Rough figures, taken from calculations and perturbed at random

Formula & Space group & System & Theory & Binding energy (positive if they attract) (Ti_Hf(-2) + v_O(0) → Ti_Hf–v_O(-2)) [eV] \\
\hline
polar orthorhombic hafnium(IV) oxide & #29 & ($\mathrm{Ti_{Hf}}$–$\mathrm{V_{O}}$) defect complex & approximate hybrid DFT (HSE06) & 0.55 \\